compound  symmetry  functional  remark  result
TiCr₆Mn₂  Amm2  ML-r2SCAN meta-GGA  -  least unscreened plasma energy over polarisations 1.77 eV
NaAlO₂  P-1  ML-r²SCAN shifted to the HSE06 gap  -  estimated onset above band gap 0.392 eV
BaCoOS  Cmcm  ML-r2SCAN meta-GGA  -  vibrational free energy (600 K) -132 meV/atom
GaRuO₄  I4₁md  ML-r2SCAN meta-GGA  -  estimated least direct gap slope with log volume 1.13 eV
CuZnNiF₆  P4₂nm  ML-r²SCAN+U+rVV10 shifted to the HSE06 gap  -  refractive index at 589 nm (across c) 1.54
Ti₆Al₅GeB₂  Cmm2  ML-r2SCAN meta-GGA  -  formation energy with spin-orbit coupling -0.55 eV/atom
TiRu (111) [Pm-3m]/Ge (110) [Fd-3m], fit 2  -  ML-r²SCAN+rVV10 with HSE06 band edges  this method failed a lab check  hole barrier 0.05 eV
AgGa₂Fe₅  I4/mmm  ML-r2SCAN meta-GGA  -  resistivity times mean free path along worst axis 14.9 ×10⁻¹⁶ Ω m²